# Properties predicted by machine learning for known or invented materials

crystal; symmetry; functional; remark; result
C8H13AsBa6; P222_1; ML-r2SCAN+rVV10; -; m_e* 1.65 m₀
P-43m Cu3TaSe4(110) on Aea2 Si2CN4(100); -; ML-r2SCAN+rVV10; this method failed a lab check; interfacial work of separation 0.68 J m⁻²